{"compound": "AlZn4Au3", "space_group": "#123", "method": "ML-r2SCAN", "L* value": 89.9}
{"compound": "IrSc2Si2", "space_group": "#127", "method": "ML-r2SCAN", "L* value": 72.6}
{"compound": "SrCaMg6ScAg5", "space_group": "P4/mmm", "method": "ML-r2SCAN", "L* value": 87.0}
{"compound": "Al2ScLa2", "space_group": "#127", "method": "ML-r2SCAN", "L* value": 77.7}
{"compound": "Y3PdPt", "space_group": "P-1", "method": "ML-r2SCAN", "L* value": 77.3}
{"compound": "ZnV", "space_group": "#147", "method": "ML-r2SCAN", "L* value": 79.2}
{"compound": "Y12Ni5Al", "space_group": "Immm", "method": "ML-r2SCAN", "L* value": 78.3}
{"compound": "AlAg6Mg5", "space_group": "#61", "method": "ML-r2SCAN", "L* value": 87.9}
{"compound": "NbSc2", "space_group": "#129", "method": "ML-r2SCAN", "L* value": 77.2}
{"compound": "Lu4PtS3", "space_group": "I4/mmm", "method": "ML-r2SCAN", "L* value": 66.1}
{"compound": "Pb2IrHf6", "space_group": "#189", "method": "ML-r2SCAN", "L* value": 76.8}
{"compound": "SnAg6Mg", "space_group": "#2", "method": "ML-r2SCAN", "L* value": 88.9}
{"compound": "La4CoIn3", "space_group": "P4/mmm", "method": "ML-r2SCAN", "L* value": 80.6}
{"compound": "BaCaAg2Sb2", "space_group": "P-3m1", "method": "ML-r²SCAN+rVV10", "L* value": 77.1}
{"compound": "BaIn6Pd2", "space_group": "P-3m1", "method": "ML-r2SCAN", "L* value": 87.0}
{"compound": "BiSn3Be4Sr2", "space_group": "#115", "method": "ML-r2SCAN", "L* value": 75.5}
{"compound": "InNiRh2", "space_group": "#225", "method": "ML-r2SCAN", "L* value": 82.3}
{"compound": "ZrHfMg", "space_group": "#129", "method": "ML-r2SCAN", "L* value": 82.9}
{"compound": "Bi2MgBa9", "space_group": "#123", "method": "ML-r2SCAN", "L* value": 70.3}
{"compound": "ZnIn2Y", "space_group": "#123", "method": "ML-r2SCAN", "L* value": 87.6}
{"compound": "CuRh2EuSi2", "space_group": "#164", "method": "ML-r2SCAN", "L* value": 76.9}
{"compound": "V2Pt2SrBa", "space_group": "#164", "method": "ML-r2SCAN", "L* value": 74.7}
{"compound": "PtTa4B", "space_group": "#97", "method": "ML-r2SCAN", "L* value": 78.6}
{"compound": "Ni2Sb3Te", "space_group": "#6", "method": "ML-r2SCAN", "L* value": 82.2}